Within an ML model of a dielectric-dependent hybrid+SOC, the β-(Al$_x$Ga$_{1-x}$)$_2$O$_3$ (x = 0.25)/β-(Al$_x$Ga$_{1-x}$)$_2$O$_3$ (x = 0.625) interface, ($\bar{2}$01) orientation, at the in-plane lattice constant of β-Al$_{0.5}$In$_{0.25}$Ga$_{1.25}$O$_3$ (remark: this method failed a lab check) is found to have a CBO (second layer − the first layer) of 0.68 eV.